Estimates from a network trained on simulations for known or invented materials (not first-principles results).

Within ML-HSE06 with spin–orbit coupling, the ZnxCd1−xTe (x = 0.0625)/cadmium telluride heterojunction, strained to CdTe (110) (remark: this method failed a lab check) is found to have a hole barrier from the first layer into the second of 0.01 eV.
the aluminum arsenide/In0.25Ga0.75As0.75Sb0.25 heterojunction, strained to GaP (001) was studied in ML-HSE06 with spin–orbit coupling (remark: this method failed a lab check), where its hole barrier from the first layer into the second equals -1.12 eV.
the indium phosphide/GaP1−xSbx (x = 0.375) heterojunction, strained to GaSb (001) was studied in ML-HSE06 with spin–orbit coupling (remark: this method failed a lab check), where its hole barrier from the first layer into the second equals -0.65 eV.
Within ML-HSE06 with spin–orbit coupling, the Hg0.0625Zn0.375Cd0.5625S0.1875Se0.8125/GaAs1−xSbx (x = 0.5625) heterojunction, strained to Al0.4375Ga0.5625As (110) (remark: this method failed a lab check) is found to have a hole barrier from the first layer into the second of -1.42 eV.
Within ML-HSE06 with spin–orbit coupling, the magnesium sulfide/AlxGa1−xAs (x = 0.6875) heterojunction, strained to GaAs (001) (remark: this method failed a lab check) is found to have a hole barrier from the first layer into the second of -2.28 eV.
Within ML-HSE06 with spin–orbit coupling, Si0.5625Ge0.4375/Si0.9375Sn0.0625 on Si0.0625Ge0.9375(001) (remark: this method failed a lab check) is found to have a hole barrier from the first layer into the second of 0.14 eV.
Within ML-HSE06 with spin–orbit coupling, In0.25Al0.75As/Al0.1875Ga0.8125As on GaAs(001) (remark: this method failed a lab check) is found to have a hole barrier from the first layer into the second of -0.22 eV.
In0.375Al0.625As0.625P0.375/In0.125Al0.6875Ga0.1875As on In0.4375Ga0.5625P(001) was studied in ML-HSE06 with spin–orbit coupling (remark: this method failed a lab check), where its hole barrier from the first layer into the second equals -0.09 eV.
Within ML-HSE06 with spin–orbit coupling, AlAs0.0625Sb0.9375/In0.875Ga0.125As on InP0.5Sb0.5(110) (remark: this method failed a lab check) is found to have a hole barrier from the first layer into the second of 0.07 eV.
Within ML-HSE06 with spin–orbit coupling, the aluminum arsenide/GaAs1−xSbx (x = 0.375) heterojunction, strained to AlP (001) (remark: this method failed a lab check) is found to have a hole barrier from the first layer into the second of -1.23 eV.
the gallium antimonide/AlxGa1−xAs (x = 0.1875) heterojunction, strained to InP (001) was studied in ML-HSE06 with spin–orbit coupling (remark: this method failed a lab check), where its hole barrier from the first layer into the second equals 0.78 eV.
Within ML-HSE06 with spin–orbit coupling, the Al0.3125Ga0.6875As0.4375P0.5625/GaAs1−xSbx (x = 0.75) heterojunction, strained to In0.125Ga0.875As (001) (remark: this method failed a lab check) is found to have a hole barrier from the first layer into the second of -1.14 eV.
the Si1−xGex (x = 0.46875)/Al0.5Ga0.5As0.5625P0.4375 heterojunction, strained to Sn (110) was studied in ML-HSE06 with spin–orbit coupling (remark: this method failed a lab check), where its hole barrier from the first layer into the second equals 0.53 eV.
Within ML-HSE06 with spin–orbit coupling, the gallium antimonide/In0.5Ga0.5As0.4375Sb0.5625 heterojunction, strained to MgS0.3125Te0.6875 (001) (remark: this method failed a lab check) is found to have a hole barrier from the first layer into the second of 0.20 eV.
Within ML-HSE06 with spin–orbit coupling, the AlAs1−xPx (x = 0.6875)/In0.1875Ga0.8125As0.625P0.375 heterojunction, strained to GaAs (110) (remark: this method failed a lab check) is found to have a hole barrier from the first layer into the second of -0.66 eV.
Within ML-HSE06 with spin–orbit coupling, the InxAl1−xAs (x = 0.8125)/In0.625Ga0.375As0.8125P0.1875 heterojunction, strained to InP (001) (remark: this method failed a lab check) is found to have a hole barrier from the first layer into the second of 0.04 eV.